Approximate values from a learned model for possibly hypothetical materials (not simulated directly):

At the ML-DFT (r2SCAN) level, Ca2NiB (P-6m2) shows a predicted energy gap of 0.00 eV.
According to an ML model of a learned potential, amorphous La32Mg25Sc22Si21 oxide has a specific mass of 4.44 g/cc.
At the ML-DFT (r2SCAN) level, monoclinic CsCN$_{3}$O$_{6}$(010) surface (P2$_{1}$/c, no. 14) shows a surface formation energy of 0.12 J/m2.
At the ML-r²SCAN+rVV10 level, a dilute Cr impurity in rhombohedral bismuth (R$\bar{3}$m, no. 166) shows a solution enthalpy referenced to the pure solute element of 1.63 eV.
At the ML-DFT (r2SCAN) level, cubic BaB$_{12}$ (Fm$\bar{3}$m, no. 225) shows a modulus of elasticity in shear of 178 GPa.
At the ML-DFT (r2SCAN) level, CaY3Sc4Nb3Se14 (I4mm) shows a heat of formation of -1.76 eV/atom.
At the ML-DFT (r2SCAN) level, cubic YPdIrFe (F$\bar{4}$3m, no. 216) shows an intraband plasma frequency of 4.30 eV.
According to ML-DFT (r2SCAN), a dilute S impurity in alpha-strontium has a solution enthalpy referenced to the pure solute element of -2.77 eV.
According to ML-HSE06+SOC, an InGaAs (87.5% In)/Hg$_{0.3125}$Cd$_{0.1875}$Mg$_{0.5}$Se heterostructure on GaSb(001) (remark: this method failed a lab check) has a VBO (first layer − the second layer) of 0.88 eV.
According to ML-r²SCAN with HSE06's shift, a-Te$_{0.37}$Si$_{0.32}$Se$_{0.19}$Ge$_{0.12}$ (remark: a learned potential made the glass; this method failed a lab check) has a predicted Tauc band gap of 1.24 eV.
At the ML-DFT (r2SCAN) level, monoclinic NaLi$_{2}$BO$_{3}$ (P2$_{1}$/c, no. 14) shows a static dielectric constant of 6.7.
According to ML-DFT (r2SCAN), amorphous germanium titanium tantalum oxynitride (Ti/(Ge+Ti+Ta) = 0.3, Ta/(Ge+Ti+Ta) = 0.07, N/(N+O) = 0.05) (remark: a learned potential made the glass) has an energy of formation (E$_{form}$) of -2.34 eV/atom.
At the ML-DFT (r2SCAN) level, orthorhombic CaIr$_{4}$(011) surface (Imma, no. 74) shows a WF of 3.48 eV.
At the ML-r²SCAN+rVV10 level, orthorhombic Al$_{4}$BiAs$_{3}$ (Amm2, no. 38) (at 300 K) shows a lattice contribution to thermal conductivity in the isotopically pure limit of 25.1 W m⁻¹ K⁻¹.
At the ML-DFT (r2SCAN) level, the AlAs(110)/ScAg interface shows a specific interfacial energy of -0.41 J/m2.
According to an ML model of the study of adsorption in HSE06 (starting from r²SCAN's structures), orthorhombic La$_{4}$Rh$_{3}$Ge(111) surface (Pmm2, no. 25) has an energy of sulfur adsorption with the Heyd–Scuseria–Ernzerhof (HSE06) functional of -2.87 eV.
At the ML-r²SCAN+rVV10 level, triclinic C$_{11}$H$_{12}$ClFN$_{2}$O$_{2}$ (P$\bar{1}$, no. 2) shows a bulk modulus of 13.7 GPa.
According to an ML model of the study of a defect (r²SCAN, against HSE06's band edges), a selenium-on-sulfur substitution in cubic LiIn$_{5}$S$_{8}$ (F$\bar{4}$3m, no. 216) (remark: further charges may be stable) has a defect formation enthalpy at mid-gap E$_{F}$ under the growth conditions most favourable to the defect of -0.02 eV.
According to ML-hybrid DFT (HSE06), hexagonal DyAgSn (P6$_{3}$mc, no. 186) (remark: 4f levels left out) has a predicted energy gap of 0.00 eV.
According to ML-DFT (r2SCAN), tetragonal Zn$_{2}$MnSb (P4/mmm, no. 123) has an intraband plasma frequency of 4.75 eV.
At the ML-DFT (r2SCAN) level, tetragonal Tm$_{2}$SnTe(101) surface (I4$_{1}$/amd, no. 141) shows a WF of 3.67 eV.
According to ML-r²SCAN+rVV10, a Cd(0001) contact to SnSe monolayer has a work of adhesion W$_{adh}$ for rigid separation of 0.56 J/m2.
According to ML-DFT (r2SCAN), rhombohedral Y$_{3}$InS$_{6}$ (R3, no. 146) (at 300 K) has a lattice contribution to thermal conductivity in the isotopically pure limit of 2.70 W m⁻¹ K⁻¹.
At the ML-DFT (r2SCAN) level, a dilute Si solute in Hf (P63/mmc) shows a solution enthalpy referenced to the pure solute element of -0.59 eV.
According to ML-DFT (PBEsol), triclinic Li$_{3}$Y$_{5}$W$_{12}$Si$_{16}$ (P1, no. 1) has a predicted energy gap of 0.00 eV.
According to ML-hybrid DFT (HSE06), monoclinic Bi$_{2}$SO$_{5}$ (C2, no. 5) has a predicted energy gap of 2.96 eV.
At the ML-r²SCAN with hybrid band edges level, the interface between a-Al$_{0.9}$Hf$_{0.1}$O$_{1.55}$ and GaAs (remark: a learned potential made the glass; this method failed a lab check) shows a conduction band offset (insulator relative to the semiconductor) of 2.31 eV.
According to ML-DFT (r2SCAN), orthorhombic SrTiGe$_{2}$O$_{7}$ (Cmcm, no. 63) has an effective mass of electrons of 2.50 m0.
At the ML-DFT (r2SCAN) level, Ti3Ga4 (I4/mmm) shows a predicted energy gap of 0.00 eV.
According to ML-r²SCAN with HSE06 band edges, a lithium-on-cadmium substitution in cubic ordered Mg$_{0.25}$Cd$_{0.75}$O (P$\bar{4}$3m, no. 215) (in the growth that favours it most) (remark: further charges may be stable) has a defect formation energy at mid-gap of 1.52 eV.
According to ML-DFT (r2SCAN), monoclinic PdInSn$_{2}$ (P2$_{1}$/m, no. 11) has an intraband plasma frequency of 5.75 eV.
At the ML-DFT (r2SCAN) level, monoclinic Pd$_{4}$PtSi$_{4}$(11$\bar{1}$) surface (P2$_{1}$/c, no. 14) shows a WF of 4.80 eV.